crystal & functional & remark & estimated Tauc gap [eV] \\
\hline
amorphous hafnium zirconium lanthanum magnesium oxynitride (Zr/(Hf+Zr+La+Mg) = 0.32, La/(Hf+Zr+La+Mg) = 0.2, Mg/(Hf+Zr+La+Mg) = 0.08, N/(N+O) = 0.48) & ML-r2SCAN with HSE06's shift & a learned potential made the glass; this method failed a lab check & 3.16 \\
amorphous Te$_{0.77}$Lu$_{0.23}$ & ML-r2SCAN with HSE06's shift & a learned potential made the glass; this method failed a lab check & 1.04 \\
amorphous aluminum magnesium phosphorus oxynitride (Mg/(Al+Mg+P) = 0.42, P/(Al+Mg+P) = 0.11, N/(N+O) = 0.27) & ML-r2SCAN with HSE06's shift & a learned potential made the glass; this method failed a lab check & 4.38 \\
amorphous Zr$_{0.7}$Ba$_{0.3}$O$_{1.7}$ & ML-r2SCAN with HSE06's shift & a learned potential made the glass; this method failed a lab check & 5.23 \\